Within ML-DFT-r2SCAN, Zn5Al4Si [P4/mmm] is found to have an ω$_p$ of 9.48 eV.